Rough figures, taken from calculations and perturbed at random.

Turning to Na_Zn–Va_Zn in wurtzite zinc(II) oxide (remark: the host may rearrange around Na_Zn–v_Zn(0)), the approximate r2SCAN metastable (0/1−) defect level above the top of the valence band amounts to about 0.39 eV.
This section concerns Va_Mg–H_i in rocksalt magnesia, whose metastable (2−/3−) defect level above the top of the valence band in approximate HSE06 is 5.90 eV.
Question: For the Va_N defect in β-silicon nitride (P63/m), what is the metastable (2+/1+) defect level above the top of the valence band in approximate HSE06? Answer: about 0.15 eV.
If approximate r2SCAN is used for the S_O defect in m-hafnium dioxide, the resulting metastable (5+/4+) defect level above the top of the valence band is -0.1 eV.
The approximate HSE06 prediction for the metastable (0/1−) defect level above the top of the valence band of Ga on Hf's site next to Sc on Hf's site in HfZrO4 (Pc, an ordered alloy) (remark: the host may rearrange around Ga_Hf–Sc_Hf(0)) is 1.80 eV.
For C on O's site next to Ti on Hf's site in HfO2 (Pca21) (remark: the host may rearrange around C_O–Ti_Hf(+4)), the metastable (4+/3+) defect level above the top of the valence band at the approximate HSE06 level of theory is 2.70 eV.
Our approximate HSE06 estimate of the metastable (2+/1+) defect level above the top of the valence band for C_B–Si_B in c-boron nitride is about 3.72 eV.
Applied to F_i–H_i in monoclinic zirconium oxide (remark: F_i–H_i can rearrange into a lower defect), approximate r2SCAN gives the metastable (1−/2−) defect level above the top of the valence band as 3.14 eV.
The value we adopt for the approximate PBE0 metastable (2−/3−) defect level above the top of the valence band of N_O–Va_Ga in beta-gallia (remark: N_O–v_Ga can rearrange into a lower defect) is 3.3 eV.
